Surrogate-model predictions

tetragonal ZnAl2Te4(100)/tetragonal Ba2ZrO4(001) interface | ML-r2SCAN+rVV10 | separation work 0.3 J m-2
hexagonal VB2(10-12)/hexagonal Er(0001) interface | ML-r2SCAN+rVV10 | separation work 4.1 J m-2
tetragonal Ba2Nb5O9(001)/tetragonal InGaP2(100) [zincblende (110)] interface | ML-r2SCAN+rVV10 (remark: this method failed a lab check: work of separation) | separation work 0.9 J m-2
Zn(0001) on CaTiO3(100) (orthorhombic perovskite structure) | ML-r2SCAN+rVV10 (remark: this method failed a lab check: a work of adhesion's change between two substrates) | ideal work of separation (W_sep) 0.6 J m-2
PbWO4(101) with an Au(111) overlayer | ML-r2SCAN+rVV10 (remark: this method failed a lab check: a work of adhesion's change between two substrates) | ideal work of separation (W_sep) 0.6 J m-2
cubic Cu(110)/orthorhombic ScGe2(010) interface | ML-r2SCAN+rVV10 | separation work 2.7 J m-2
orthorhombic YGe(010)/hexagonal Pt2B(0001) interface | ML-r2SCAN+rVV10 | separation work 3.2 J m-2
cubic ScAl3(100)/rhombohedral SrCN2(01-12) interface | ML-r2SCAN+rVV10 (remark: this method failed a lab check: work of separation) | separation work 0.9 J m-2
hexagonal MoN(10-10)/orthorhombic FeB(210) interface | ML-r2SCAN+rVV10 | separation work 3.3 J m-2
hexagonal PtSn(10-10)/tetragonal K2MgH4(001) interface | ML-r2SCAN+rVV10 (remark: this method failed a lab check: work of separation) | separation work 0.7 J m-2
rhombohedral Y2C(0001)/tetragonal TbVO4(100) interface | ML-r2SCAN+rVV10 (remark: this method failed a lab check: work of separation) | separation work 2.5 J m-2
orthorhombic LaRh(111)/rhombohedral NaTmS2(10-14) interface | ML-r2SCAN+rVV10 (remark: this method failed a lab check: work of separation) | separation work 1.2 J m-2
tetragonal In(101)/trigonal Pr2O3(0001) interface | ML-r2SCAN+rVV10 (remark: this method failed a lab check: work of separation) | separation work 0.8 J m-2
tetragonal MnGa(001)/triclinic CaGe2O5(010) interface | ML-r2SCAN+rVV10 (remark: this method failed a lab check: work of separation) | separation work 1.8 J m-2
hexagonal CuS(0001)/cubic ScRh3(111) interface | ML-r2SCAN+rVV10 | separation work 3 J m-2
tetragonal MgH2(110)/tetragonal CdZnTe2(100) [zincblende (110)] interface | ML-r2SCAN+rVV10 | separation work 0.7 J m-2